Surrogate-model predictions for known or invented materials

monoclinic HoCl(ClH) in P2_1/m / ML-r2SCAN shifted to the HSE06 gap / coefficient of direct absorption for 589 nm light 0.0 per μm
monoclinic Cu2Si4O9 in P2_1/c / ML-r2SCAN+U shifted to the HSE06 gap / direct-transition absorption onset at α = 1 × 10⁴ cm⁻¹ 4.20 eV